# Approximate values from a learned model for possibly hypothetical materials (not simulated directly)

TiC (#225)
functional: ML-r2SCAN meta-GGA
predicted band gap with spin-orbit coupling: 0.00 eV

La₄N₂S₃ (#58)
functional: ML-r2SCAN meta-GGA
highest polar longitudinal frequency: 548 cm-1